Rough figures, taken from calculations and perturbed at random

Formula & System & Theory & Remark & Migration barrier (within the (0 0 1) plane) [eV] \\
\hline
bulk 2H-WS2 & Al diffusing interstitially, q = +1 & approximate r2SCAN meta-GGA & r2SCAN's barrier changed by -0.12 eV from the smaller supercell to the larger, so it may not be converged in the cell's size & 1.51 \\